Values estimated by a neural network

crystal	functional	remark	density ρ [g cm⁻³]
amorphous tantalum-gallium-selenium (43 at.% Ta, 30 at.% Ga and 27 at.% Se)	ML-r2SCAN+rVV10	a learned potential made the glass	10.29